{"formula": "B3AsTe3", "sg": "R32", "case": "carriers: holes", "xc": "ML-HSE06 with spin-orbit coupling where it matters, averaged at 300 K, over all directions", "avg. m_h* at the HSE06 level [m_e]": 0.34}